Estimates, from a fitted model

# ML-estimated bulk modulus B [GPa]; ML-estimated hardness [GPa]; ML-estimated heat conductivity [W m⁻¹ K⁻¹]
Eu0.8Mn0.2C6 = 126, 18.5, 25.8
CsNdTe$_4$ = 28.3, 1.46, 0.80
tetragonal Al$_2$PdS$_4$ (I$\bar{4}$) = 37.4, 3.95, 4.37
GdGa$_3$Si$_3$ = 78, 5.4, 16.5
AlBNb = 193, 11.6, 39.2
Zn$_4$CdSiO$_7$ = 133, 6.1, 4.70
Os$_2$P$_3$ = 230, 15.1, 19.1
Hf$_5$Te$_4$ = 73, 3.42, 4.24